Machine-learning estimates, not calculations

hexagonal GeO2, Li atom occupying a Ge site paired with a vacant O site by surrogate HSE06 (remark: shallow levels aren't counted) -> -1/-2 level, VBM-referenced 4.16 eV